YScAuZn (F-43m) by ML-DFT-LDA => shear modulus 37 GPa
PdGe/AlN(000-1) stack by ML-r2SCAN with HSE06 band edges (remark: this method failed a lab check) => electron barrier 3.0 eV
MgPd6Ta (P63/mmc), (10-11) surface by ML-r2SCAN meta-GGA => surface energy 1.9 J/m2
a-Sr2Ta2O7/GaN by ML-r2SCAN with hybrid band edges (remark: a learned potential made the glass; this method failed a lab check) => electron barrier 1.9 eV
Fd-3m LaRh2(100) on Cmcm CaSO4(100) by ML-r2SCAN+rVV10 with HSE06 band edges (remark: this method failed a lab check) => electron barrier 2.9 eV
alpha-O8V2Zn3, neutral vacant Zn site, Zn-rich conditions by ML-r2SCAN meta-GGA => defect formation energy 6.2 eV
Li2S4SbY (Imma), (011) surface by ML-r2SCAN meta-GGA => ionization energy 5.0 eV
Fe2NiPdRh4Zn4 (C2) by ML-r2SCAN meta-GGA => plasma frequency 4.0 eV